Estimates, from a fitted model

# ML-estimated bulk modulus [GPa]; ML-estimated Debye θ [K]; ML-estimated energy of formation [eV per atom]
ErCuH3C2O7 53 380 -1.7
tetragonal AlI [P4_2/ncm, tetragonal] 17.0 170 -0.49
RbCsF3 22.0 160 -2.5
Mo0.25W0.75C 390 680 -0.22
KEu6Mn3Ge2Se17 43.5 190 -1.3
TePd3 131 190 -0.31
Ti0.8S0.2B1.97 219 1100 -1.0
DyRu4P12 180 560 -0.67
hexagonal RbHgBr3 [P6_3/mmc, hexagonal] 17.3 120 -1.2
Sm2MoO6 118 380 -3.1
Co2Zr2O7 212 570 -2.6
Si3MnB3 189 860 -0.23
SmSr2Sb2 41.3 210 -1.2
MgB1.73C0.27 141 980 -0.24
TaPb2 77 150 0.09
SrLaReH12 33.3 330 -0.33
Nd2Te4SO14 51 280 -2.0
LaMn0.2Ga0.8O3 170 450 -3.0
AlGa3Ag4S8 67 260 -0.70
Tm2Hf2O7 174 460 -3.8
Cr2BC 270 840 -0.32
Yb3AlN 73 280 -0.8
BeAl1.84Ga0.16O4 235 980 -3.3
Zn0.8Fe0.2S 71 330 -0.9